These calculated values have been blurred a little, so none is exact.

For the (B_Ga + Mg_Ga) complex in GaAs, the lowest total energy found for defects 5.67 Å apart minus that of the nearest pair in the -1 charge state at the approximate DFT (r2SCAN) level of theory is about 0.04 eV.
With exchange and correlation described by approximate DFT (r2SCAN), the grain-boundary segregation free energy ΔG_seg for the Ru impurity in Pt at T = 750 K is about -0.1 eV.
The predicted binding energy ((Au_Si–S_Si)^{0} formed from Au_Si^{-1} + S_Si^{+1}, isolated defects minus complex) for Au on Si's site next to S on Si's site in diamond cubic Si (Fd-3m), using approximate hybrid DFT (HSE06), is 2.08 eV.
Property: (0/-1) charge transition level above the VBM; system: the (S_O + Sn_Si) complex in quartz (SiO2) (P3_221) (remark: the host may rearrange around S_O–Sn_Si(-1)); approximate hybrid DFT (HSE06) value: 5.52 eV.
